# Learned estimates of DFT results (not first-principles results)

## β-Al0.5In0.25Ga1.25O3/β-Al0.75In0.25GaO3 on β-AlGaO3(010)
an ML model of a dielectric-dependent hybrid+SOC results
remark: this method failed a lab check
conduction band offset Ec(second layer) − Ec(first layer): 0.31 eV

## (110) ordered AlSb0.5P0.5 surface [No. 122]
ML-r²SCAN+rVV10 results
γ_surf: 0.92 J/m2

## Th2Tl3 [P4/m], (110) surface
ML-r²SCAN+rVV10 results
work function: 3.75 eV

## KSbTe2 [No. 166]
ML-HSE results
predicted energy band gap: 1.31 eV

## Ca9Y2Si6O24 [No. 148]
ML-r²SCAN results
shear modulus G: 51 GPa

## BiRhF6 [No. 148]
ML-r²SCAN results
valence-band hole effective mass: 5.7 m₀

## bcc Ta, Y as a dilute alloying solute
ML-r²SCAN results
solution energy relative to the elemental solute: 2.10 eV

## a-GeO1.43N0.38
an ML model of a learned potential results
mass density (ρ): 3.62 g/cm^3

## CuZn(110) on MgF2(101) (rutile structure)
ML-r²SCAN+rVV10 with HSE06 band edges results
n-type Schottky barrier height: 3.25 eV

## BeP2 [No. 15], P-site Se (Se_P)
an ML model of the study of a defect (r²SCAN, against HSE06's band edges) results
remark: further charges may be stable
ΔHf of the defect at EF = E_VBM + Eg/2 in its most favorable growth limit: 1.48 eV

## CaWO4 [No. 88], W-site Nb (Nb_W)
ML-r²SCAN with HSE06 band edges results
remark: further charges may be stable
(0/−) CTL above the VBM: 1.42 eV

## Bi2Zn7O10 [No. 12]
ML-r²SCAN+U results
predicted energy band gap: 1.94 eV

## V3Ge on Ga2AsSb(001)
ML-r²SCAN results
energy per unit interface area: 0.95 J/m2

## SmBi2O4Br [No. 123], Bi-site Pb (Pb_Bi)
an ML model of the study of a defect (r²SCAN, against HSE06's band edges, with one trapped carrier's self-interaction removed) results
remark: further charges may be stable
ΔHf of the defect at EF = E_VBM + Eg/2 in its most favorable growth limit: 0.36 eV

## (310) Mn3Cr2Si3O12 surface [No. 230], from the bulk band edges
ML-HSE results
ionization potential (IP): 7.09 eV

## Sr2Bi2O7 [Imma], F on O's site
ML-HSE results
remark: further charges may be stable
(+/0) CTL above the VBM: 1.62 eV